Output of a DFT surrogate for known or invented materials (not calculations)

[ML-r²SCAN+U] orthorhombic NaU2Ti8O17 (Imm2, No. 44): largest atomic moment = 1.96 μB
[ML-r²SCAN+rVV10 with HSE06 band edges] tetragonal LiZn2AlO4 (I-42m, No. 121), vacancy on the O sublattice, at the allowed chemical potentials that minimize its formation energy (remark: further charges may be stable): formation energy with Fermi level at valence band top (charge -1) = 6.66 eV
[ML-r²SCAN] tetragonal LaPd2Sb2 (I4/mmm, No. 139): mean sound speed = 2.07 km/s
[ML-r²SCAN+rVV10 shifted to the HSE06 gap] orthorhombic RbGd2Ag3O5 (Cmcm, No. 63): onset of direct absorption at 1 per μm = 3.30 eV